Learned estimates of DFT results (not first-principles results)

ML-r2SCAN run on (010) KLiTl2P2H2O6 surface (P21/c) finished: VBM depth below vacuum = 5.72 eV
ML-r2SCAN+rVV10 run on (001) Ba2Zn4S3O3 surface (Cm) finished: VBM depth below vacuum = 4.71 eV
ML-r2SCAN+rVV10 run on TmNaTe2 (P-421m), (001) surface (remark: 4f levels left out) finished: VBM depth below vacuum = 4.25 eV
ML-r2SCAN+rVV10 run on (001) Ca15Mn6Bi4As2Se12 surface (C2/m) finished: VBM depth below vacuum = 3.84 eV
ML-r2SCAN+rVV10 run on (0001) Bi3In3W2Se13 surface (P312) finished: VBM depth below vacuum = 5.26 eV
ML-r2SCAN run on Na2Ba2HfSe5 (C2/m), (10-1) surface finished: VBM depth below vacuum = 4.78 eV
ML-r2SCAN run on (0001) Sr2ZnI6 surface (P-31m) finished: VBM depth below vacuum = 6.98 eV
ML-r2SCAN run on (001) AlTe2As surface (I-42d) finished: VBM depth below vacuum = 5.20 eV
ML-r2SCAN+rVV10 run on (110) Ba5Fe4S11 surface (Pmn21) finished: VBM depth below vacuum = 4.40 eV
ML-r2SCAN+rVV10 run on (11-1) ZnInSbSe surface (Cc) finished: VBM depth below vacuum = 5.13 eV
ML-r2SCAN run on (103) Bi2Cu2O2SeS surface (P4mm) finished: VBM depth below vacuum = 4.23 eV
ML-r2SCAN+rVV10 run on (0001) In2SnI2 surface (R-3m) finished: VBM depth below vacuum = 5.01 eV
ML-r2SCAN run on (010) Mg2HgTe3 surface (Cc) finished: VBM depth below vacuum = 5.87 eV
ML-r2SCAN run on Y3InSe6 (Cmc21), (110) surface finished: VBM depth below vacuum = 5.71 eV
ML-r2SCAN run on (010) CaSi3Ge7Se14 surface (Pca21) finished: VBM depth below vacuum = 5.43 eV
ML-r2SCAN run on Ca2Y2Se5 (R-3m), (01-18) surface finished: VBM depth below vacuum = 5.28 eV
ML-r2SCAN+rVV10 run on (021) As4S3Gd2 surface (Pnma) finished: VBM depth below vacuum = 5.01 eV
ML-r2SCAN+rVV10 run on (10-10) Na3Y3(BO3)4 surface (P63mc) finished: VBM depth below vacuum = 5.08 eV
ML-r2SCAN+rVV10 run on (01-11) Cu2TcI6 surface (P-3) finished: VBM depth below vacuum = 5.70 eV
ML-r2SCAN+rVV10 run on (0001) Rb2KBi surface (P63/mmc) finished: VBM depth below vacuum = 2.10 eV
ML-r2SCAN+rVV10 run on (0001) Ga2MgTe4 surface (R-3m) finished: VBM depth below vacuum = 4.74 eV
ML-r2SCAN run on (20-1) Ca3N2 surface (C2/m) finished: VBM depth below vacuum = 2.30 eV
ML-r2SCAN run on (001) CuAuGaAlTe4 surface (I-4) finished: VBM depth below vacuum = 5.04 eV
ML-r2SCAN run on Ca2Y5NbPdO13 (P21/m), (10-1) surface finished: VBM depth below vacuum = 4.64 eV
ML-r2SCAN+rVV10 run on (100) Cd2MgS3 surface (Imm2) finished: VBM depth below vacuum = 6.55 eV
ML-r2SCAN run on (121) YGaO3 surface (Pnma) finished: VBM depth below vacuum = 6.67 eV
ML-r2SCAN run on (100) SiMo2O6 surface (Pbcn) finished: VBM depth below vacuum = 5.72 eV
ML-r2SCAN run on (10-11) Ho6ReO12 surface (R-3) (remark: 4f levels left out) finished: VBM depth below vacuum = 4.22 eV
ML-r2SCAN+rVV10 run on (10-1) Sr2Cu2ThTe5 surface (C2/m) finished: VBM depth below vacuum = 4.91 eV
ML-r2SCAN run on (132) Li2Ca6Cd3HfS12 surface (C2/m) finished: VBM depth below vacuum = 5.31 eV
ML-r2SCAN run on (011) Nd2DyB6Cl3O12 surface (P21) (remark: 4f levels left out) finished: VBM depth below vacuum = 7.02 eV
ML-r2SCAN+rVV10 run on (010) Ba6Mn8RuO24 surface (Fmm2) finished: VBM depth below vacuum = 3.33 eV